README: all listed values are machine-learned estimates of what the stated method would give and should not be cited as calculations or measurements. Some random noise has been added.

The estimated HSE06 prediction for the complex binding energy (sum of the two neutral formation energies minus that of the neutral pair) of the S_i defect adjacent to a single Se vacancy in ZnSe is 6.5 eV.
Note that the estimated HSE06 pair binding energy (energy of the isolated neutral defects minus that of the neutral pair) for the 1NN complex of the Al-on-Ge substitution with interstitial Pd in Ge is about 1.16 eV.
In this work, the pair binding strength (energy by which the neutral pair lies below its separate neutral constituents) for substitutional Sc on the Ge site adjacent to the O-on-Ge substitution in SiGe, ordered as zinc blende (the real alloy is random) at the estimated HSE06 level is 3.50 eV.
Using estimated r2SCAN, we find that the relaxed work of separation (impurity left on the energetically preferred surface) for a layer of Nb(110) on a substrate of anti-CdI2-type Ta2C(01-11) with 9.2 atoms of Mn per square nanometre sandwiched between them (remark: not checked against measurements) is 4.6 J/m².
The dopant segregation energy obtained with estimated r2SCAN for the Ni interstitial at the junction of Ca and Si(111) (remark: an idealized interface) is 0.0 eV.
We consider a single Au interstitial at the interface that Ge(001) forms with TaNi2Ga (remark: an idealized interface), for which the estimated r2SCAN interface segregation energy (referenced to the dopant inside the semiconductor, negative if the best interface site attracts it) is -1.5 eV.
Question: For substitutional Sb on the Ge site at the buried interface of VSi2-covered Ge(110) (remark: an idealized interface), what is the solute segregation energy (energy with the dopant at its preferred interface site less that with it in the semiconductor) in estimated r2SCAN? Answer: -1.3 eV.
With exchange and correlation described by estimated HSE06, the association energy (energy released on pairing, with all species neutral) for substitutional N on the Ge site and the Zn_i defect on neighbouring sites in Ge is 2.69 eV.
The estimated r2SCAN+rVV10 value of the work of separation (relaxed, with the impurity staying on whichever surface gives the lower energy) for an interface holding N at a coverage of 0.43 ML between Co(0001) and VB(111) (CrB structure) (remark: this method has passed no lab check, and failed one on pairs that react) is about 3.0 J/m2.
